Sc2V3SnMo18 (Amm2, No. 38) by ML-r²SCAN → bulk modulus divided by modulus of rigidity 2.36
La2Zn2Al (Immm, No. 71) by ML-r²SCAN → bulk modulus divided by modulus of rigidity 2.25